| formula | method | remark | zero-frequency dielectric constant |
|---|---|---|---|
| a-Ge$_{21}$Sb$_{21}$Se$_{47}$Te$_{11}$ | ML-r2SCAN meta-GGA | a learned potential made the glass | 21 |
| a-Si$_{0.67}$Ge$_{0.33}$O$_{1.195}$N$_{0.537}$ | ML-r2SCAN meta-GGA | a learned potential made the glass | 6.0 |
| amorphous 54.5In$_{2}$O$_{3}$–28.1SiO$_{2}$–10.7Ga$_{2}$O$_{3}$–6.6GeO$_{2}$ (mol%) | ML-r2SCAN meta-GGA | a learned potential made the glass | 13 |
| amorphous 27.5La$_{2}$O$_{3}$–34.9TeO$_{2}$–30.9ZrO$_{2}$–6.7Lu$_{2}$O$_{3}$ (mol%) | ML-r2SCAN meta-GGA | a learned potential made the glass | 20 |
| amorphous 73SiO$_{2}$–27TiO$_{2}$ (mol%) | ML-r2SCAN meta-GGA | a learned potential made the glass | 5.8 |
| amorphous La54Ti31Ta15 oxide | ML-r2SCAN meta-GGA | a learned potential made the glass | 24 |
| amorphous Mg97La3 oxynitride with 19% N | ML-r2SCAN meta-GGA | a learned potential made the glass | 11 |
| amorphous Zr52Al48 oxynitride with 10% N | ML-r2SCAN meta-GGA | a learned potential made the glass | 17 |
| amorphous Ti55Mg33Si8P4 oxide | ML-r2SCAN meta-GGA | a learned potential made the glass | 18 |
| a-Si$_{0.95}$Zr$_{0.05}$O$_{1.106}$N$_{0.596}$ | ML-r2SCAN meta-GGA | a learned potential made the glass | 5.9 |
| amorphous 62.6Al$_{2}$O$_{3}$–37.4BaO (mol%) | ML-r2SCAN meta-GGA | a learned potential made the glass | 10 |
| amorphous 70.3In$_{2}$O$_{3}$–9.9Ta$_{2}$O$_{5}$–12.6ZnO–7.2SnO$_{2}$ (mol%) | ML-r2SCAN meta-GGA | a learned potential made the glass | 17 |
| amorphous Sn82Sr18 oxide | ML-r2SCAN meta-GGA | a learned potential made the glass | 14 |
| a-Al$_{24}$B$_{39}$H$_{14}$N$_{23}$ (2.500 g/cm3) | ML-r2SCAN meta-GGA | a learned potential made the glass | 10 |
| amorphous 68.1In$_{2}$O$_{3}$–16.8SnO$_{2}$–15.1WO$_{3}$ (mol%) | ML-r2SCAN meta-GGA | a learned potential made the glass | 17 |
| amorphous Ti61Hf33Si6 oxide | ML-r2SCAN meta-GGA | a learned potential made the glass | 23 |